Learned estimates of DFT results (not simulated directly).

ML-r²SCAN+rVV10 gives ReBi2TeSeS4 (F-43m) (temperature: 300) a mean lattice thermal conductivity with one isotope of each element at 300 K by the Boltzmann equation in r2SCAN of 0.9 W/(m K).

ML-r²SCAN+D4 predicts that In<sub>2</sub>Si<sub>2</sub>TeS<sub>6</sub> (P6<sub>3</sub>/mmc, #194) has a mean lattice thermal conductivity with one isotope of each element at 300 K by the Boltzmann equation in r2SCAN of 2.7 W/(m K).

ML-r²SCAN+U predicts that ZrTaPO<sub>6</sub> (P4<sub>2</sub>nm, #102) (at 300 kelvin) has an isotopically pure lattice thermal conductivity of 5 W/(m K).

ML-r²SCAN+rVV10 gives VTePbIBr<sub>2</sub> (R3, #146) a mean lattice thermal conductivity with one isotope of each element at 300 K by the Boltzmann equation in r2SCAN of 0.8 W/(m K).

ML-r²SCAN+U predicts that PbCu<sub>7</sub>W<sub>8</sub>O<sub>32</sub> (P1, #1) (at 300 kelvin) has an isotopically pure lattice thermal conductivity of 2.1 W/(m K).

ML-r²SCAN predicts that AgYTe<sub>2</sub> (C2/m, #12) has a mean lattice thermal conductivity with one isotope of each element at 300 K by the Boltzmann equation in r2SCAN of 1.0 W/(m K).

ML-r²SCAN+rVV10 gives Cs<sub>2</sub>PtAs<sub>4</sub>Se<sub>8</sub> (P222<sub>1</sub>, #17) (temperature: 300) a mean lattice thermal conductivity with one isotope of each element at 300 K by the Boltzmann equation in r2SCAN of 0.4 W/(m K).

ML-r²SCAN gives Ba2NiO3 (P-3m1) a mean lattice thermal conductivity with one isotope of each element at 300 K by the Boltzmann equation in r2SCAN of 2.4 W/(m K).

ML-r²SCAN gives Cs<sub>12</sub>KBaSc<sub>2</sub>Sb<sub>7</sub> (Cc, #9) (at 300 kelvin) an isotopically pure lattice thermal conductivity of 0.25 W/(m K).

ML-r²SCAN predicts that LiCu2NbS4 (P31) has a mean lattice thermal conductivity with one isotope of each element at 300 K by the Boltzmann equation in r2SCAN of 2.7 W/(m K).

ML-r²SCAN gives NaLiAs<sub>2</sub>Pd<sub>2</sub>S<sub>8</sub> (I4/mcm, #140) (at 300 kelvin) an isotopically pure lattice thermal conductivity of 1.2 W/(m K).

ML-r²SCAN gives KCuHgF<sub>6</sub> (P312, #149) (at 300 kelvin) an isotopically pure lattice thermal conductivity of 1.2 W/(m K).

ML-r²SCAN gives Zr<sub>3</sub>TaSiClO<sub>10</sub> (C2, #5) a mean lattice thermal conductivity with one isotope of each element at 300 K by the Boltzmann equation in r2SCAN of 3 W/(m K).

ML-r²SCAN predicts that TiSn<sub>6</sub>O<sub>8</sub> (F-43m, #216) has a mean lattice thermal conductivity with one isotope of each element at 300 K by the Boltzmann equation in r2SCAN of 2.7 W/(m K).

ML-r²SCAN gives Fr2Rb2NiHgF8 (R32) (at 300 K) an isotopically pure lattice thermal conductivity of 0.7 W/(m K).

ML-r²SCAN+rVV10 predicts that Al<sub>5</sub>P<sub>3</sub>Se<sub>3</sub> (Pmm2, #25) (at 300 kelvin) has an isotopically pure lattice thermal conductivity of 17 W/(m K).

ML-r²SCAN predicts that NASICON NaTi<sub>2</sub>(PO<sub>4</sub>)<sub>3</sub> (at 300 kelvin) has an isotopically pure lattice thermal conductivity of 2.2 W/(m K).

ML-r²SCAN gives Li<sub>3</sub>SmHWO<sub>5</sub> (R-3m, #166) (temperature: 300) a mean lattice thermal conductivity with one isotope of each element at 300 K by the Boltzmann equation in r2SCAN of 5 W/(m K).

ML-r²SCAN gives Y<sub>2</sub>Zr<sub>8</sub>O<sub>19</sub> (P-4m2, #115) (at 300 kelvin) an isotopically pure lattice thermal conductivity of 3.1 W/(m K).

ML-r²SCAN+rVV10 gives RbSrBi (Pnma, #62) (at 300 kelvin) an isotopically pure lattice thermal conductivity of 0.8 W/(m K).

ML-r²SCAN+rVV10 predicts that Tl<sub>2</sub>SrTe<sub>2</sub> (R-3m, #166) has a mean lattice thermal conductivity with one isotope of each element at 300 K by the Boltzmann equation in r2SCAN of 1.1 W/(m K).

ML-r²SCAN predicts that Sm<sub>2</sub>PdO<sub>4</sub> (P2<sub>1</sub>/c, #14) (at 300 kelvin) has an isotopically pure lattice thermal conductivity of 5 W/(m K).

ML-r²SCAN gives K<sub>3</sub>C<sub>6</sub>H<sub>12</sub>S<sub>4</sub>Br (P6<sub>3</sub>mc, #186) (at 300 kelvin) an isotopically pure lattice thermal conductivity of 0.7 W/(m K).

ML-r²SCAN predicts that wurtz-kesterite Ag<sub>2</sub>CdSnS<sub>4</sub> has a mean lattice thermal conductivity with one isotope of each element at 300 K by the Boltzmann equation in r2SCAN of 0.5 W/(m K).